Estimates from a network trained on simulations for materials that may not exist:

ML-r2SCAN+rVV10 gives CuPO2 (space group Pbcm) a predicted Eg of 1.55 eV.
ML-RPBE predicts that the (001) surface of Ni4Be3Bi (space group P4/nmm) has a DFT (RPBE) adsorption energy for S* of 0.88 eV.
ML-HSE06 predicts that Hf4NbTe4 (space group I4/m) has a predicted Eg of 0.00 eV.
an ML model of a dielectric-dependent hybrid+SOC predicts that Ba0.5Sr0.5HfO3/LaYO3 on KTaO3(001) (remark: this method failed a lab check) has a valence band offset of the first layer with respect to the second layer of -0.41 eV.
ML-r2SCAN predicts that a neutral vacant chromium site in HfCrSc2 (space group Pbam) (μ_Cr at the Cr-rich limit) has a defect formation enthalpy ΔHf of 1.13 eV.
ML-r2SCAN predicts that BeAu2SiTe4 (space group I-4) (temperature: 300) has an isotopically pure average lattice thermal conductivity at room temperature (r2SCAN, BTE) of 0.56 W/(m K).
ML-r2SCAN+rVV10 gives Hg3BeS4 (space group I-42m) a predicted Eg of 0.77 eV.
ML-r2SCAN predicts that USiGa (space group P-62m) has a plasma energy ħω_p of 1.49 eV.
ML-r2SCAN predicts that a (30-31)-oriented ZrGe3 surface (space group P63/mmc) has a vacuum work function of 4.35 eV.
ML-r2SCAN with HSE06 band edges gives Zn on Ge's site in Cu2ZnGeTe4 (space group I-4) (remark: further charges may be stable) a (0/-1) CTL above the VBM of 0.04 eV.
ML-r2SCAN predicts that Ca6Ti27Mn2GaGe4Ru4 (space group P4/mmm) has an E_form of -0.30 eV per atom.
ML-r2SCAN+rVV10 predicts that CsYTcBr6 (space group P312) has a conduction-band effective mass of 16.5 m_0.
ML-r2SCAN+rVV10 predicts that amorphous Sb13Si8Ge79 (remark: a learned potential made the glass) has a ρ of 5.31 g/cc.
ML-r2SCAN gives Zr5AuNd3 (space group P63/mcm) a plasma energy ħω_p of 2.63 eV.
ML-r2SCAN+rVV10 predicts that Cr(110) on YF3(010) (β-YF3 structure) (remark: this method failed a lab check) has an interface separation energy of 0.65 J/m^2.
ML-r2SCAN gives Ag6Ge14Se25Te55 glass (remark: a learned potential made the glass) a static dielectric constant ε0 of 25.8.
ML-HSE06 gives ZrSbN (space group C2/m) a predicted Eg of 0.00 eV.
ML-r2SCAN gives Na6Cr2CuPO13 (space group P-1) a conduction-band effective mass of 22.7 m_0.
ML-r2SCAN predicts that a (311)-oriented BaNiN3 surface (space group C2/m) (from the bulk band edges) has an ionization energy of 3.60 eV.
ML-r2SCAN+rVV10 gives HfN(100)/1L Bi2Se3 an unrelaxed interfacial cleavage energy of 2.18 J/m^2.
ML-r2SCAN gives Ni and Si on each other's sites in BaNi2Si2 (space group Cmcm) (charge: 0) a formation energy of a close antisite pair of 2.44 eV.
ML-r2SCAN+U+rVV10 predicts that the (101) surface of NiCrSeO6 (space group P21212) has an ionization energy of 7.29 eV.
ML-HSE06+SOC predicts that In0.5Al0.5As0.9375P0.0625/GaAs on GaAs(001) (remark: this method failed a lab check) has a conduction band offset of the second layer with respect to the first layer of -0.13 eV.
ML-PBEsol gives a (110)-oriented Ag2Sn3Zn3 surface (space group Immm) a vacuum work function of 4.34 eV.
ML-r2SCAN+rVV10 with HSE06 band edges predicts that a vacant cadmium site in ordered CdTe0.75Se0.25 (space group R3m) (remark: further charges may be stable) has a (0/-1) CTL above the VBM of 0.33 eV.
ML-r2SCAN predicts that the TiIr3/β-Ga2O3(-201) interface has an energy per unit interface area of 1.10 J/m^2.
ML-r2SCAN gives Sr8RhPdAg2 (space group P2/m) a rigidity modulus of 10.8 GPa.
ML-HSE06+SOC predicts that the ZnTe/MgSe1−xTex (x = 0.75) interface, pseudomorphic on ZnTe(001) (remark: this method failed a lab check) has a conduction band offset of the second layer with respect to the first layer of 0.06 eV.
ML-r2SCAN+rVV10 with HSE06 band edges gives Nb2CS2/1L PtS2 (remark: this method failed a lab check) a ΦBn of 1.42 eV.
ML-r2SCAN predicts that a (211)-oriented BaCdSn surface (space group P4/nbm) has a vacuum work function of 3.17 eV.
ML-r2SCAN predicts that Ti0.62Hf0.2Si0.18O2 glass (remark: a learned potential made the glass) has a static dielectric constant ε0 of 19.2.
ML-r2SCAN+rVV10 gives amorphous Hf44Sr33La23 oxide (remark: a learned potential made the glass) an elastic modulus of 87 GPa.